Note: every value here is a machine-learned estimate of the named method's result; none was calculated or measured. Some random noise has been added.

ML-estimated HSE06 predicts the association energy (energy released on pairing, with all species neutral) for the first-neighbour pair formed by the Au_i defect and Pt at a site normally held by Ge in germanium to be about 1.2 eV.
The ML-estimated HSE06 result for the pair binding energy (neutral charge states, negative if unbound) of the first-neighbour pair formed by As on the Si sublattice and substitutional Re on the Ge site in SiGe is about 1.6 eV.
System: the first-neighbour pair formed by the Se_Si substitutional defect and one Al atom in an interstitial position in SiGe (F-43m); functional: ML-estimated HSE06; association energy (energy released on pairing, with all species neutral): 1.55 eV.
This section concerns a pair of adjacent defects in SiGe (F-43m) comprising the Ba-on-Ge substitution and the W_Ge substitutional defect, whose pair binding strength (energy by which the neutral pair lies below its separate neutral constituents) in ML-estimated HSE06 is about 1.42 eV.
ML-estimated HSE06 puts the neutral-pair binding energy for the nearest-neighbour pair of an extra Al atom between lattice sites and Sn occupying one Si site in silicon at about 0.8 eV.
For reference, the ML-estimated HSE06 neutral-pair binding energy (positive when the pair is more stable than its separate neutral parts) for substitutional Zr on the Si site paired with the Ru-on-Si substitution at nearest-neighbour distance in SiGe (F-43m) is about 1.0 eV.
